Estimates, from a fitted model

For each compound: ML-estimated elastic modulus [GPa]; ML-estimated Debye temperature [kelvin]; ML-estimated shear modulus G [GPa]; ML-estimated formation energy [eV/atom]; ML-estimated volume per atom [Å³ per atom]
TiTa₂Cs₃O₁₀ | 93 286 35.9 -2.8 17.16
Fe₂InB₂ | 220 479 87 -0.15 10.67
Sc₂NbTaO₈ | 209 522 79 -3.4 11.56
RbAs₃Rh₂O₁₁ | 100 363 39.2 -1.4 13.91
La₁.₁Ho₁.₉NbO₇ | 184 429 73 -3.6 13.78
PtOs₂HfLa | 156 210 56 -0.62 19.21
Ti0.07Nb0.93C | 480 791 204 -0.73 11.07
Ir₀.₉₇Nb₀.₂Te₁.₈ | 109 217 42.1 -0.35 23.1